Neural-network predictions for materials that may not exist (not first-principles results):

amorphous Si0.96Sc0.04O1.98 / an ML model of a learned potential / volumetric mass density 2.21 g/cc
Ag5Y3(10-11) slab in P-62m / ML-r2SCAN / surface energy γ 1.13 J/m^2
Pt10Ir11Hf7 in R-3m / ML-r2SCAN (remark: without LO-TO splitting) / highest optical phonon frequency at Γ 230 cm-1
ReBa8As7P8 in P1 / ML-r2SCAN+rVV10 / shear elastic modulus 19.1 GPa
Ir3VTi4(105) slab in I4/mmm / ML-r2SCAN / surface energy γ 2.63 J/m^2
Zn3Er2Dy4S12(-211) slab in P-1, from the bulk band edges / ML-HSE06 (remark: 4f levels left out) / IP 6.49 eV
lithium disilicate in Pbcn / ML-r2SCAN / r2SCAN-BTE orientationally averaged lattice thermal conductivity at 300 K in the isotopically pure limit 8.2 W/m-K
Ca12Au6Bi in Pmm2 / ML-r2SCAN / estimated VBM–CBM gap 0.00 eV
C8H30N4O12P4 in P-1 / ML-r2SCAN / high-frequency dielectric constant ε_∞ 2.42
Al2Zn3GeSe8 in P-4 / ML-r2SCAN+rVV10 / electron effective mass m* 0.32 m0
Cu13Ni14Pd14Pt2Au7 in Cm / ML-r2SCAN / estimated VBM–CBM gap 0.00 eV
YScO2Se in P21/m, V on Sc's site / ML-r2SCAN with HSE06 band edges (remark: further charges may be stable) / acceptor level (0/-1) above E_v 2.19 eV